Surrogate-model predictions

| Formula | Space group | Case | Theory | Result |
|---|---|---|---|---|
| sphalerite-type CdTe | - | N_i defect with one C atom in an interstitial position as its nearest neighbour | surrogate HSE06 | energy released by the reaction C_i(0) + N_i(-1) → C_i–N_i(-1) 0.99 eV |
| baddeleyite-type HfO2 | - | extra Mn atom between lattice sites paired with one Zr atom in place of a host Hf atom at nearest-neighbour distance | ML-predicted HSE06 | binding energy (positive if they attract) (between neutral defects) 0.08 eV |
| wurtzite AlN | - | interstitial Co atom directly beside Ga occupying one Al site | estimated HSE06 | binding energy (positive if they attract) (Fermi level at the valence band's top) 0.02 eV |
| wurtzite ZnO | - | nearest-neighbor pair of Te substituting for O and a N atom occupying an O site | ML-predicted HSE06 | fixed-charge binding energy for N_O(0) + Te_O(+1) → N_O–Te_O(+1) 1.22 eV |
| diamond-cubic Ge | - | B_Ge-Pt_Ge complex | estimated HSE06 | charge-neutral pair binding energy 0.27 eV |
| 2H-WS2 | P63/mmc | extra, interstitial Ni atom beside Na in place of one W atom | estimated HSE06 | charge-neutral pair binding energy 1.91 eV |
| anatase TiO2 | I41/amd | complex of the P_O substitutional defect and one Li atom in an interstitial position at nearest-neighbour separation | ML-predicted HSE06 | binding energy of the complex formed via P_O(-1) + Li_i(+1) → P_O–Li_i(0) 0.16 eV |
| zinc-blende ZnSe | - | Cl on Se's site next to F on Se's site | estimated HSE06 | fixed-charge binding energy (q = +2) -0.09 eV |